Estimates, from a fitted model

Columns: ML-estimated C12 [GPa]; ML-estimated room-temperature thermal conductivity [W/(cm K)]; ML-estimated rigidity [GPa]
Mn<sub>2.43</sub>Fe<sub>0.47</sub>Ca<sub>0.12</sub>Al<sub>1.98</sub>Si<sub>3</sub>O<sub>11.52</sub>S<sub>0.48</sub> = 106 0.038 87
SrCoSb = 29.2 0.025 30.0
InAsS4 = 3.72 0.021 11.8
Ti<sub>2</sub>Tb<sub>2</sub>Te<sub>7</sub> = 25.8 0.015 23.7
LiZn<sub>0.72</sub>Ga<sub>0.28</sub> = 28.7 0.51 26.6
InHoI<sub>3</sub>Cl<sub>3</sub> = 9.6 0.0067 7.6
LaSi3 = 54 0.19 48.6
AgCCl<sub>4</sub> = 12.8 0.0056 5.1
HF<sub>3</sub> = 5.3 0.019 4.68
CrIrNi = 183 0.32 129
Au0.98Sn0.02 = 153 1.6 25.2
tetragonal CuClF (P4/nmm, no. 129) = 28.9 0.023 15.6
OLu = 64 0.26 94
cubic NbRbTe<sub>3</sub> (Pm-3m, no. 221) = 20.6 0.015 12.4
Ti<sub>3</sub>Ga<sub>2</sub>Sr<sub>3</sub>O<sub>12</sub> = 98 0.025 76
TeCl<sub>6</sub> = 4.83 0.011 4.55